Q: What does ML-r²SCAN give for Zr6FeAs2 in P-62m?
A: The shear modulus is 65 GPa.

Task: estimate the ML-r²SCAN result for K₂(OH)Cl in P2₁/m, monoclinic.
Answer: shear modulus 10 GPa